# Machine-learning estimates for real and hypothetical materials (not first-principles results)

The (010) facet of KSi₂As₃ [C2/c, no. 15] was studied in ML-r2SCAN, where its IP equals 4.17 eV. ReNd₃O₇ [Amm2, no. 38] was studied in ML-r2SCAN (remark: 4f levels left out), where its estimated bandgap energy equals 0.60 eV.